ErHfAsO6 (space group P21) | ML-DFT-HSE06 (remark: 4f levels left out) | predicted electronic band gap 5.11 eV
rhombohedral BiNb3(PO4)6 (space group R3, No. 146) | ML-DFT-HSE06 | predicted electronic band gap 3.91 eV
triclinic MgZnCrGaF10 (space group P-1, No. 2) | ML-DFT-HSE06 | predicted electronic band gap 5.56 eV
triclinic RbSr2TcO6 (space group P1, No. 1) | ML-DFT-HSE06 | predicted electronic band gap 2.53 eV
AgCo4GaSe8 (space group F-43m) | ML-DFT-HSE06 | predicted electronic band gap 1.01 eV
trigonal CaZn3TeS3 (space group P3m1, No. 156) | ML-DD-RSH-CAM with spin-orbit coupling | predicted electronic band gap 2.12 eV
orthorhombic La2NiSnS6 (space group Pmn21, No. 31) | ML-G0W0 with spin-orbit coupling | predicted electronic band gap 1.36 eV
monoclinic ordered NaGaTe1.5S0.5 (space group C2, No. 5) | ML-DFT-HSE06 | predicted electronic band gap 2.59 eV
monoclinic BeGaCoSiN4 (space group Pc, No. 7) | ML-DFT-HSE06 | predicted electronic band gap 2.80 eV
LuTaN2 (space group P63/mmc) | ML-DFT-HSE06 | predicted electronic band gap 0.19 eV
orthorhombic Cd2OSe (space group Pna21, No. 33) | ML-DD-r2SCANH with spin-orbit coupling | predicted electronic band gap 1.17 eV
La2BeSe3 (space group P-3m1) | ML-DFT-HSE06 | predicted electronic band gap 0.00 eV
orthorhombic LiAuSSe (space group Pna21, No. 33) | ML-DFT-HSE06 | predicted electronic band gap 1.77 eV
monoclinic Sr2Cu2ThS5 (space group C2, No. 5) | ML-DFT-HSE06 | predicted electronic band gap 2.06 eV
monoclinic Ba3RaTa4H28 (space group Cm, No. 8) | ML-DFT-HSE06 | predicted electronic band gap 3.57 eV
triclinic KLiIBr6 (space group P1, No. 1) | ML-DFT-HSE06 | predicted electronic band gap 2.08 eV